Neither calculated nor measured, every value below is a machine-learned model's estimate of what the named method would find. Some random noise has been added.

Note on a substitutional Te atom at the interface between VIr and Si(001) (remark: an idealized interface): energy of segregation (dopant at the optimal interface site minus dopant in the semiconductor) with estimated r2SCAN is about -1.47 eV.
Next is the 1NN complex of interstitial vanadium with the Pd_Ge substitutional defect in SiGe (remark: all defects neutral), where estimated HSE06 puts the defect-pair binding energy at about 1.9 eV.
We report the estimated HSE06 complex binding energy (sum of the two neutral formation energies minus that of the neutral pair) for a single O atom replacing Si adjacent to one Bi atom in place of a host Si atom in SiGe as about 0.75 eV.
Going by estimated r2SCAN, the segregation energy for an interstitial Co atom at the junction of amorphous Hf0.5Zr0.5O1.45N0.36 and Si(001) (remark: an idealized interface; a learned potential made the glass) should be -0.4 eV.
If estimated r2SCAN+rVV10 is used for the W(110)/B-type pentoxide-type Nb2O5(111) junction incorporating C at a coverage of 1 ML (remark: this method failed a lab check: a work of adhesion's change between two substrates), the resulting work of separation is 0.45 J/m2.
Using estimated r2SCAN+rVV10, we find that the film-substrate work of separation (including relaxation, with the impurity remaining on the surface where it is more stable) for the NiAl(110)/baddeleyite-type HfO2(111) boundary decorated with 6.2e14 atoms/cm² of B (remark: this method failed a lab check: a work of adhesion's change between two substrates) is about 1.9 J/m².
The short answer is that the estimated r2SCAN+rVV10 relaxed separation work (lower of the values for leaving the impurity on the film or on the substrate) for a layer of Re(0001) on a substrate of Pb-ended tetragonal perovskite-type PbTiO3(100) with 3.8e14 atoms/cm² of Mn sandwiched between them (remark: this method failed a lab check: a work of adhesion's change between two substrates) is 2.1 J/m².
Applied to interstitial Ag at the Lu3Si5 (AlB2 type with ordered vacancies)/Ge(110) interface (remark: an idealized interface), estimated r2SCAN gives the segregation energy (final minus initial energy as the dopant leaves the semiconductor interior for the best interface site) as about -2.0 eV.
Note that the estimated HSE06 defect-pair binding energy for Zn occupying one Si site and the Zr_i defect in adjacent positions in the SiGe, ordered as zinc blende (the real alloy is random) lattice (remark: all defects neutral) is 2.16 eV.
Estimated HSE06 predicts the interstitial-to-cluster binding energy for silicon containing an extra N atom between lattice sites attached to a vacancy decorated with two Mg on adjacent substitutional sites (remark: all defects neutral) to be about 3.8 eV.
